CaFe2C2 [I4/mmm] / ML-DFT (r2SCAN) / imaginary part of the dielectric constant due to interband transitions at 1.5 eV: 17.9
CaGe3Cl8 [R-3m] / ML-r2SCAN+rVV10 / electron effective mass along c: 3.8 m0
BaPdSb2 [Cmcm] / ML-r2SCAN+rVV10 / imaginary part of the dielectric constant due to interband transitions at 1.5 eV: 13.7
Cs3BeH5 [I4/mcm] / ML-DFT (r2SCAN) / reflectivity below the band gap: 0.069
Lu2OSe2 [C2/m] / ML-DFT (r2SCAN) / estimated volume deformation potential of the minimum direct band gap: 2.48 eV
orthorhombic SrBi2Ta2O9(100) on a PbFCl-type LaSF(001) substrate / ML-r2SCAN+rVV10 / minimum interfacial distance: 2.32 Å
LiSbSe [Pnma], selenium self-interstitial (Se_i) / ML-r2SCAN+rVV10, against HSE06's band edges / deepest defect transition level, from the nearer of the VBM and CBM: 0.333 eV
MoB2O6 [C2/c] / ML-r2SCAN+rVV10 / maximum phonon wavenumber: 1452 cm^-1